Estimated by a model fitted to DFT

P-3m1 Ta2C(01-11) on P-6m2 TaN(10-11); surrogate r²SCAN+rVV10; work per unit area to separate the interface into two free surfaces 4 J m⁻²
Fd-3m HfW2(111) on F-43m NiMnSb(111); surrogate r²SCAN+rVV10; work per unit area to separate the interface into two free surfaces 4.2 J m⁻²